Estimates for ideal, clean interfaces

Ir(111)/ThRh3(100) by estimated r2SCAN+rVV10 -> separation work 4.72 J m-2
Al(100)/CuSe2(010) by estimated r2SCAN+rVV10 -> separation work 1.43 J m-2
Ag(111)/InGaSb2(100) [zincblende (110)] by estimated r2SCAN+rVV10 (remark: this method failed a lab check: work of separation) -> separation work 1.15 J m-2
Ni3B(010)/SrMg(100) by estimated r2SCAN+rVV10 -> separation work 3.28 J m-2
R-3m RbTbS2(10-14) on Fm-3m K2Te(110) by estimated r2SCAN+rVV10 -> separation work 0.34 J m-2
Pt2Si3(0001)/Mo2C(101) by estimated r2SCAN+rVV10 -> separation work 3.58 J m-2
Zr3Ge(100)/Ge(100) by estimated r2SCAN+rVV10 (remark: this method failed a lab check: work of separation) -> separation work 3.14 J m-2
SrBi2Ta2O9(100)/CaTiO3(100) by estimated r2SCAN+rVV10 -> separation work 1.24 J m-2
MnIr(110)/CaTiO3(001) by estimated r2SCAN+rVV10 (remark: this method failed a lab check: work of separation) -> separation work 1.67 J m-2
Zn(0001)/NbBO4(110) by estimated r2SCAN+rVV10 (remark: this method failed a lab check: work of separation) -> separation work 0.55 J m-2
SrAgP(0001)/LaAsTe(001) by estimated r2SCAN+rVV10 -> separation work 1.74 J m-2
Ca(111) on Ni2B(101) (CuAl2 type) by estimated r2SCAN+rVV10 (remark: this method has passed no lab check, and failed one on pairs that react) -> ideal work of separation (W_sep) 2.89 J m-2
Fd-3m Pd13Te3(100) on Fm-3m ThP(100) by estimated r2SCAN+rVV10 -> separation work 2.78 J m-2
P42/mnm FeF2(110) on R-3m CuCrO2(1-102) by estimated r2SCAN+rVV10 -> separation work 1.14 J m-2
TiW(110) [bcc (110)]/BaAg2(011) by estimated r2SCAN+rVV10 -> separation work 1.93 J m-2
TaNi2(001)/Ta3B2(110) by estimated r2SCAN+rVV10 -> separation work 5.02 J m-2